ML-r²SCAN predicts that the (H_N + N_H) defect complex in monoclinic C7H3NO6U (space group P21/c) (charge: 0) has a formation energy of a close antisite pair of 1.5 eV. ML-r²SCAN gives the (010) surface of orthorhombic BaRhZn2 (space group Cmcm) a N adsorption energy (r2SCAN) of 0.1 eV. ML-r2SCAN+rVV10 predicts that monoclinic PdGaGeIrTe2 (space group P21/c) has a predicted band gap of 0.1 eV. ML-r²SCAN predicts that the (100) surface of monoclinic KAlCr2O8 (space group C2/m) (from the bulk band edges) has an E_vac − E_VBM of 8.7 eV.